# Machine-learning estimates for possibly hypothetical materials

Sr3Fe22Ni8SnO46 [#15] by ML-r2SCAN+U => specific isochoric heat capacity c_v at T = 298 K 0.55 J/g·K
ZnIn2NiAg2S6 [Pc] by ML-r2SCAN+rVV10 => specific isochoric heat capacity c_v at T = 298 K 0.36 J/g·K
intermetallic MgZrPd2Ir2 [#122] by ML-r²SCAN => specific isochoric heat capacity c_v at T = 298 K 0.20 J/g·K
YTa2NbO6 [Cm] by ML-r²SCAN => specific isochoric heat capacity c_v at T = 298 K 0.30 J/g·K
Ga2BSb3 [P42/mnm] by ML-r²SCAN => specific isochoric heat capacity c_v at T = 298 K 0.26 J/g·K
barium arsenide BaAs2 [#14] by ML-r2SCAN+rVV10 => specific isochoric heat capacity c_v at T = 298 K 0.25 J/g·K
In3Cu3Te3SeS2 [#5] by ML-r2SCAN+rVV10 => specific isochoric heat capacity c_v at T = 298 K 0.27 J/g·K
calcium silver oxide Ca2AgO4 [#139] by ML-r²SCAN => specific isochoric heat capacity c_v at T = 298 K 0.58 J/g·K